These calculated values have been blurred a little, so none is exact.

As for Ba on Hf's site next to Sn on Hf's site in monoclinic HfO2 (P21/c) (remark: the host may rearrange around Ba_Hf–Sn_Hf(0); the host may rearrange around Ba_Hf(0)), the pair binding energy (positive = bound) for neutral pair from neutral constituents with approximate HSE06 comes out at 0.39 eV.
Going by approximate r²SCAN, the Qd for V_{Mo}-mediated Mg_{Mo} diffusion in bcc Mo should be 3.58 eV.
As for Li as an interstitial at the interface of Si0.5Ge0.5 on Si(111) (0.65×10¹⁴ per cm²) (remark: the alloy is an ordered stand-in), the energy change on moving the impurity from bulk silicon to the interface with approximate r²SCAN comes out at about 0.0 eV.
Approximate r²SCAN energy change on moving the impurity from bulk silicon to the interface for F as an interstitial at the interface of Si0.5Ge0.5 on Si(111) (0.65×10¹⁴ per cm²) (remark: the alloy is an ordered stand-in): -0.04 eV.
In approximate HSE06, the pair binding energy (positive = bound) for neutral pair from neutral constituents associated with C on O's site next to N on O's site in beta-Ga2O3 (C2/m) is 1.86 eV.
For the barrier height ΦBn for a La4Rh3 contact to 3C-SiC(110) (remark: this method failed its lab check), the approximate r²SCAN with HSE06 band edges value is about 0.35 eV.
In this work, the shift in the Schottky barrier for electrons for the Si/amorphous Ti0.50Si0.50 interface (sample 15) with B in place of Si at site 4 of layer 2 (neighboring atoms: 1 Ti and 4 Si) at the approximate HSE06 with spin–orbit coupling level is 0.33 eV.
Going by approximate HSE06, the dopant energy at the interface relative to that in bulk GaN for C in place of N at the interface of AlN on GaN(0001) (2.85×10¹⁴ per cm²) should be 0.0 eV.
Applied to As on N's site next to C on Ga's site in wurtzite GaN (P63mc) (remark: As_N–C_Ga(+1) can rearrange into a lower defect; As_N–C_Ga can rearrange into a lower defect), approximate r²SCAN gives the E(d = 4.54 Å) − E(nearest pair) for q = +1 (lowest found) as 1.58 eV.
